Estimates for ideal, clean interfaces

terbium(0001) (P6_3/mmc) grown on tantalum carbide (100) (Fm-3m) was studied in surrogate r2SCAN+rVV10, where its work per unit area to separate the interface into two free surfaces equals 2.84 J m-2.

Within surrogate r2SCAN+rVV10, HfW2(111) (Fd-3m) grown on tungsten(111) (Im-3m) is found to have a work per unit area to separate the interface into two free surfaces of 5.81 J m-2.

Within surrogate r2SCAN+rVV10, Fm-3m Ni(100) on P213 PdGa(111) is found to have a work per unit area to separate the interface into two free surfaces of 3.41 J m-2.

titanium disilicide (010) (Fddd) grown on magnesium antimonide (10-11) (P-3m1) was studied in surrogate r2SCAN+rVV10 (remark: this method failed a lab check: work of separation), where its work per unit area to separate the interface into two free surfaces equals 1.19 J m-2.

Within surrogate r2SCAN+rVV10, La(001) on Ta-ended TaN(10−11) (tungsten carbide structure) (remark: this method has passed no lab check, and failed one on pairs that react) is found to have a reversible work per unit area to separate the interface into two free surfaces of 2.77 J m-2.

Within surrogate r2SCAN+rVV10, yttrium disilicide (001) (I4_1/amd) grown on tin(110) (I4_1/amd) is found to have a work per unit area to separate the interface into two free surfaces of 1.55 J m-2.

Within surrogate r2SCAN+rVV10, aluminum(111) (Fm-3m) grown on molybdenum trioxide (100) (Pnma) (remark: this method failed a lab check: work of separation) is found to have a work per unit area to separate the interface into two free surfaces of 2.35 J m-2.

tungsten carbide (11-20) (P-6m2) grown on zinc aluminate (111) (Fd-3m) was studied in surrogate r2SCAN+rVV10 (remark: this method failed a lab check: work of separation), where its work per unit area to separate the interface into two free surfaces equals 3.31 J m-2.

Within surrogate r2SCAN+rVV10, R-3m KTbS2(10-14) on P42/mnm SnO2(101) is found to have a work per unit area to separate the interface into two free surfaces of 0.83 J m-2.

Within surrogate r2SCAN+rVV10, strontium(111) on ζ-Fe2N-structured dimolybdenum carbide (110) (remark: this method has passed no lab check, and failed one on pairs that react) is found to have a reversible work per unit area to separate the interface into two free surfaces of 2.26 J m-2.

Within surrogate r2SCAN+rVV10, Im-3m Ta(111) on I-42d ZnGeP2(110) (remark: this method failed a lab check: work of separation) is found to have a work per unit area to separate the interface into two free surfaces of 3.77 J m-2.

erbium arsenide (100) (Fm-3m) grown on InGaO3(11-20) (P6_3/mmc) was studied in surrogate r2SCAN+rVV10 (remark: this method failed a lab check: work of separation), where its work per unit area to separate the interface into two free surfaces equals 1.98 J m-2.

Within surrogate r2SCAN+rVV10, Ni3Ge(111) (Pm-3m) grown on potassium sulfide (111) (Fm-3m) (remark: this method failed a lab check: work of separation) is found to have a work per unit area to separate the interface into two free surfaces of 0.51 J m-2.

Within surrogate r2SCAN+rVV10, thorium mononitride (111) (Fm-3m) grown on HfMo2(111) (Fd-3m) is found to have a work per unit area to separate the interface into two free surfaces of 3.73 J m-2.

P-3m1 SnSe2(0001) on F-43m GaP(110) was studied in surrogate r2SCAN+rVV10, where its work per unit area to separate the interface into two free surfaces equals 0.2 J m-2.

Within surrogate r2SCAN+rVV10, cuprous oxide (111) (Pn-3m) grown on CaNb2O4(010) (Pbcm) is found to have a work per unit area to separate the interface into two free surfaces of 1.42 J m-2.

Within surrogate r2SCAN+rVV10, mercuric fluoride (110) (Fm-3m) grown on bismuth oxyselenide (103) (I4/mmm) is found to have a work per unit area to separate the interface into two free surfaces of 1.21 J m-2.

titanium dioxide (110) (P4_2/mnm) grown on SrGa2Te4(110) (Cccm) was studied in surrogate r2SCAN+rVV10, where its work per unit area to separate the interface into two free surfaces equals 0.57 J m-2.

AlGa3N4(010) (Cm) [wurtzite (11-20)] grown on potassium phosphide (10-10) (P6_3/mmc) was studied in surrogate r2SCAN+rVV10, where its work per unit area to separate the interface into two free surfaces equals 0.77 J m-2.

LaMg2(100) (Fd-3m) grown on lithium selenide (110) (Fm-3m) was studied in surrogate r2SCAN+rVV10 (remark: this method failed a lab check: work of separation), where its work per unit area to separate the interface into two free surfaces equals 0.74 J m-2.

Within surrogate r2SCAN+rVV10, niobium(110) on tantalum nitride (110) (rock salt type) (remark: this method has passed no lab check, and failed one on pairs that react) is found to have a reversible work per unit area to separate the interface into two free surfaces of 4.24 J m-2.

dimolybdenum carbide (101) (Pbcn) grown on niobium dioxide (100) (I4_1/a) was studied in surrogate r2SCAN+rVV10 (remark: this method failed a lab check: work of separation), where its work per unit area to separate the interface into two free surfaces equals 2.36 J m-2.

MgAu(100) (Pm-3m) grown on tantalum(111) (Im-3m) was studied in surrogate r2SCAN+rVV10, where its work per unit area to separate the interface into two free surfaces equals 3.53 J m-2.

sodium(110) (Im-3m) grown on CdZnTe2(112) (P-4m2) [zincblende (110)] was studied in surrogate r2SCAN+rVV10 (remark: this method failed a lab check: work of separation), where its work per unit area to separate the interface into two free surfaces equals 0.74 J m-2.